formula & space group & theory & remark & result \\
\hline
tetragonal Cd$_{2}$AsCl & I$\bar{4}$2d & ML-G0W0 with spin-orbit coupling & - & estimated bandgap 1.6 eV \\
orthorhombic CrMgSr$_{2}$N$_{4}$ & Pmn2$_{1}$ & ML-r2SCAN & - & CBM effective mass 2.4 m₀ \\
orthorhombic Co$_{8}$Fe$_{9}$B$_{2}$ & Cmmm & ML-r2SCAN & - & bare plasma frequency ω$_{pl}$ 4.2 eV \\
triclinic Ga$_{2}$SnZnTe$_{5}$ & P1 & ML-r2SCAN+rVV10 & - & estimated bandgap 0.9 eV \\
amorphous Se$_{0.53}$Sb$_{0.27}$Ge$_{0.11}$Si$_{0.09}$ & - & ML-r2SCAN & a learned potential made the glass & total dielectric constant (electronic + ionic) 17 \\
amorphous Si65Ba19Zr16 oxynitride with 55% N & - & ML-r2SCAN+rVV10 & a learned potential made the glass & modulus of elasticity 108 GPa \\
trigonal NbFe$_{3}$Cu$_{3}$Si$_{2}$O$_{14}$ & P321 & ML-HSE06 & - & electronic dielectric constant 3.9 \\
amorphous Te$_{0.88}$Ge$_{0.06}$Ga$_{0.06}$ & - & ML-r2SCAN+D3 & a learned potential made the glass & estimated band gap E$_{g}$ excluding band-tail states 0.9 eV \\
hexagonal Al$_{2}$Be$_{3}$PbO$_{7}$ & P6$_{3}$mc & ML-r2SCAN & - & compression modulus 184 GPa \\
monoclinic Ca$_{3}$Mg$_{3}$Si$_{10}$Bi$_{12}$ & P2$_{1}$ & ML-r2SCANh & - & electronic dielectric constant 16 \\
Na$_{23}$ScSb$_8$Te$_{25}$ & Pnma, No. 62 & ML-r2SCAN+rVV10 & - & formation enthalpy -0.8 eV per atom \\
MgZn5Al6 & Cmmm & ML-r2SCAN & - & bare plasma frequency ω$_{pl}$ 9.7 eV \\
trigonal Sn$_{13}$Ir$_{4}$Ba$_{3}$ & P$\bar{3}$m1 & ML-r2SCAN & - & compression modulus 71 GPa \\
Cu$_{3}$Au(111) deposited on Nb$_{2}$O$_{5}$(111) & - & ML-r2SCAN+rVV10 & this method failed a lab check & W$_{sep}$ 0.8 J m-2 \\
Zn$_{0.3125}$Hg$_{0.6875}$Te/MgTe interface, pseudomorphic on CdTe(001) & - & ML-HSE06 + spin-orbit coupling & this method failed a lab check & VBO (Hg$_{0.6875}$Zn$_{0.3125}$Te relative to MgTe) 1.0 eV \\
hexagonal NbAu$_{2}$(10$\bar{1}$0) with a tetragonal Ti$_{4}$O$_{5}$(100) overlayer & - & ML-r2SCAN+rVV10 & this method failed a lab check & W$_{sep}$ 3.5 J m-2 \\